* CuFeInO4 in P2/m: ML-r2SCAN+U estimated electronic band gap 1.44 eV